Values estimated by a neural network for known or invented materials (not first-principles results):

[ML-r2SCAN] BaNi2Ir (0001) (R3m): work function Φ = 2.0 eV
[ML-r2SCAN] AuRhTa (101) (Pnma): work function Φ = 4.8 eV
[ML-r2SCAN] Ce2SrPd (021) (Pnma): work function Φ = 2.7 eV
[ML-r2SCAN] BaV (110) (Cmcm): work function Φ = 2.2 eV
[ML-r2SCAN] ScAg8Zn2 (10-1) (C2/m): work function Φ = 4.2 eV
[ML-r2SCAN+rVV10] SrAu5 (P6/mmm), (10-12) surface: work function Φ = 4.2 eV
[ML-r2SCAN] Rh4Au5 (100) (C2/m): work function Φ = 5.1 eV
[ML-r2SCAN] Hf2NbAl (Cmcm), (041) surface: work function Φ = 3.9 eV
[ML-r2SCAN] Zr11NbZn6 (11-22) (P-31m): work function Φ = 3.7 eV
[ML-r2SCAN] Ta3Al7Si6 (10-10) (P-62m): work function Φ = 4.3 eV
[ML-LDA] V4GaSnN2 (P-6m2), (11-20) surface: work function Φ = 4.0 eV
[ML-r2SCAN] CoPd4B (001) (Pnma): work function Φ = 4.7 eV
[ML-r2SCAN+rVV10] Sc2BaO3 (10-12) (P-3m1): work function Φ = 2.4 eV
[ML-r2SCAN+rVV10] SrCaSn2P2 (001) (P4mm): work function Φ = 3.5 eV
[ML-PBEsol] Ba2Fe3Os (Immm), (001) surface: work function Φ = 2.1 eV
[ML-r2SCAN] AgAuZn4 (C2/m), (111) surface: work function Φ = 4.4 eV
[ML-r2SCAN] Mg5CBi2 (114) (I-4m2): work function Φ = 3.9 eV
[ML-r2SCAN] CuBi (010) (Cmcm): work function Φ = 4.0 eV
[ML-PBEsol] TaHGeSi3 (110) (P4mm): work function Φ = 4.3 eV
[ML-r2SCAN] Zr2AlPd5 (010) (Pmn2_1): work function Φ = 4.4 eV
[ML-r2SCAN] Al3GaFe12C4 (I4/mmm), (101) surface: work function Φ = 4.5 eV
[ML-r2SCAN] Y8P3NTe4 (0001) (R-3m): work function Φ = 4.6 eV
[ML-PBEsol] PrCr2B6 (112) (Immm): work function Φ = 4.2 eV
[ML-r2SCAN] Ta5GaC2 (102) (I4/mcm): work function Φ = 4.0 eV
[ML-PBEsol] PtIr (Pnma), (211) surface: work function Φ = 5.6 eV
[ML-r2SCAN] Pr2CoAuN (001) (P4/mmm): work function Φ = 3.6 eV
[ML-r2SCAN] Ir4AgGa (100) (Pnma): work function Φ = 4.7 eV
[ML-r2SCAN+rVV10] Ir3Ag (021) (Pmmn): work function Φ = 5.1 eV
[ML-r2SCAN] Zr2Pd3Al (P63/mmc), (10-12) surface: work function Φ = 3.7 eV
[ML-r2SCAN] Ni7AlSb2P2 (001) (I4/mmm): work function Φ = 4.7 eV
[ML-r2SCAN] Sc6Mn2C (111) (Fm-3m): work function Φ = 3.7 eV
[ML-r2SCAN+rVV10] Ca4BiAsN (001) (I4mm): work function Φ = 3.5 eV